1. amorphous Zr-Ni (32 at.% Ni, balance Zr): ML-r2SCAN meta-GGA (remark: a learned potential made the glass) formation energy -0.18 eV/atom
2. amorphous silicon aluminum zinc phosphorus oxide (Al/(Si+Al+Zn+P) = 0.35, Zn/(Si+Al+Zn+P) = 0.09, P/(Si+Al+Zn+P) = 0.04): ML-r2SCAN+rVV10 (remark: a learned potential made the glass) formation energy -2.91 eV/atom